Estimates, from a fitted model

Columns: ML-estimated thermal conductivity [W/(m K)]; ML-estimated enthalpy of formation [eV/atom]
Mg$_2$SiTe$_4$: 1.40 -0.67
triclinic Ti$_3$Te$_4$Br (P-1): 1.30 -0.93
KTbI4: 0.55 -1.62
SmScFe2O6: 4.31 -2.82
Lu3B5O12: 8.9 -3.25
Zn6VBi2: 7.2 0.01
CuGe$_{0.9}$Sn$_{0.1}$S$_2$: 1.92 -0.41
silver gallium aluminum telluride AgGa$_{0.95}$Al$_{0.05}$Te$_2$: 1.36 -0.32